Estimated by a model fitted to DFT

We ran ML-predicted HSE06 on a Cr–Au defect pair (Cr_i–Au_Ge) in diamond-cubic Ge (space group Fd-3m) and found that its association energy (positive if bound) for (Au_Ge–Cr_i) (q = +1) from Au_Ge (q = 0) + Cr_i (q = +1) is 1.24 eV.

We ran ML-predicted HSE06 on B on Zr's site next to Si on Zr's site in HfZrO4 (space group Pc) (an ordered alloy) and found that its association energy (positive if bound) for (B_Zr–Si_Zr) (q = -3) from B_Zr (q = -1) + Si_Zr (q = -2) is 0.63 eV.

We ran ML-predicted HSE06 on a Co–As defect pair (Co_i–As_Be) in wurtzite BeO (remark: shallow levels aren't counted) and found that its (2+/3+) triple donor level above the valence band is 2.76 eV.

When Nb on Mo's site next to a vacancy of Mo in 2H-MoS2 (space group P63/mmc) is calculated with surrogate HSE06 (remark: shallow levels aren't counted), the (−/0) acceptor level above the valence band is 0.13 eV.

We ran estimated r2SCAN on interstitial Mn diffusion in GaN (space group P6_3mc) (wurtzite, q=0) and found that its migration barrier is 0.9 eV.

We ran ML-HSE06 on a Ge–Br defect pair (GeAl–BrO) in alpha-Al2O3 (space group R-3c) (remark: shallow levels aren't counted) and found that its (4−/2−) transition level above the valence band is 8.11 eV.

When diffusion of Pt-site Ta via Pt vacancies in Pt (space group Fm-3m) (fcc) is calculated with ML-estimated r2SCAN, the migration barrier is 1.55 eV.

When diffusion of N-site In via N vacancies in TaN (space group P-6m2) (WC-type) is calculated with estimated r2SCAN, the migration barrier is 4.97 eV.